According to ML-r2SCAN+U, Ga12La5O26(PO4) (C2) has a rigidity modulus of 47.4 GPa.
At the ML-r2SCAN meta-GGA level, a neutral missing N atom in Tb<sub>3</sub>YN<sub>2</sub> (P6<sub>3</sub>/mmc) (under nitrogen-rich conditions) shows a defect formation energy of 4.28 eV.